Formula; Space group; Case; Method; Remark; Result
monoclinic Ag2MgGeS4; No. 7; -; ML-r2SCAN; -; shear modulus 15.7 GPa
orthorhombic Zn3S4; No. 65; (310) surface plane; ML-r2SCAN+U+rVV10; -; surface energy 0.42 J/m2
hexagonal YTa4Ga; No. 187; (10-10) surface plane; ML-RPBE; -; adsorption energy of H by RPBE -0.96 eV
La3Pt4Se4; Immm; -; ML-r2SCAN; -; shear modulus 26.6 GPa
cubic Ti3Si; No. 223; Ti/Si site exchange, charge: 0; ML-r2SCAN; -; energy to exchange two nearby atoms 1.74 eV
Cu2InAlTe4; I-42m; Si on Al's site; ML-r2SCAN+rVV10 with HSE06 band edges; further charges may be stable; transition level above valence band (+1/0) 1.06 eV
BaSn0.5Ti0.5O3/La0.5Bi0.5ScO3, pseudomorphic on KNbO3(001); -; -; an ML model of a dielectric-dependent hybrid+SOC; this method failed a lab check; hole barrier from the first layer into the second -1.14 eV
Ta (110)/MgF2 (101) interface; -; -; ML-r2SCAN+rVV10; this method failed a lab check; work of separation 0.85 J/m²
monoclinic P3TeSe6; No. 11; (100) surface plane; ML-r2SCAN+rVV10; -; work function 4.85 eV
RuAl (110)/NbC (001) interface; -; -; ML-r2SCAN+rVV10; this method failed a lab check; work of separation 3.13 J/m²
triclinic TaAsF10; No. 2; -; ML-r2SCAN and r2SCAN+rVV10; -; static permittivity 4.65
monolayer MoS2 on an IrTe2 electrode; -; -; ML-r2SCAN+rVV10 with HSE06 band edges; this method failed a lab check; electron barrier 0.79 eV